Output of a DFT surrogate (not simulated directly).

We ran ML-r2SCAN+U on Ge₂VO₆ in P2₁/c, monoclinic and found that its effective hole mass is 11.0 m₀.
When a-Si₀.₇₇Al₀.₁₈Y₀.₀₅O₁.₇₄₇N₀.₀₉₂ is calculated with ML-r2SCAN+rVV10 (remark: a learned potential made the glass), the tensile modulus is 81 GPa.
When Fe at an interstitial site in TbSb₃S₆ in P2₁/m, monoclinic is calculated with an ML model of the study of a defect (r2SCAN+rVV10, against HSE06's band edges) (remark: further charges may be stable), the defect formation energy for a midgap Fermi level, minimized over the allowed atomic chemical potentials is 1.05 eV.
When Tl3Sc2CrSe6 in C2/m is calculated with ML-DFT-r2SCAN, the CBM effective mass is 1.27 m₀.